Machine-learning estimates, not calculations

At the ML-predicted r²SCAN+rVV10 level, C15 NdMg2 (111) with a C15 YPt2 (111) overlayer shows a work of separation of 3.15 J/m2.

According to ML-predicted r²SCAN+rVV10, tetragonal PrSF (001) with a B2 VTc (110) overlayer (remark: this method failed a lab check: work of separation) has a work of separation of 2.02 J/m2.